Machine-learning estimates, not calculations

Crystal; Method; Remark; Ideal work of separation (W_sep) [J/m^2]
CsCl-type NdZn(110)/hexagonal BeO(10-10) interface; ML-estimated r2SCAN+rVV10; this method failed a lab check: work of separation; 1
fcc Pt(110)/orthorhombic BaAu2P4(001) interface; ML-estimated r2SCAN+rVV10; this method failed a lab check: work of separation; 3.2
pyrite-type PdSb2(111)/rhombohedral La2GeI2(0001) interface; ML-estimated r2SCAN+rVV10; this method failed a lab check: work of separation; 0.59
Pm-3m Fe4N(110) on Fm-3m Co(100); ML-estimated r2SCAN+rVV10; -; 4.68